Machine-learning estimates, not calculations

When diffusing Mn interstitials, q = +1 in 4H-SiC is calculated with estimated r2SCAN, the energy barrier for diffusion (excluding formation) is 3.27 eV.
When interstitial Na next to an O interstitial in monoclinic HfO2 [P21/c] is calculated with estimated HSE06, the binding energy for E_F pinned at the host's own trapped hole's level is -0.83 eV.
We ran estimated HSE06 on a nearest-neighbor pair of a Fe_i interstitial and Be replacing an Al atom in θ-Al2O3 [C2/m] (remark: shallow levels aren't counted) and found that its transition level above valence band (+2/+1) is 1.14 eV.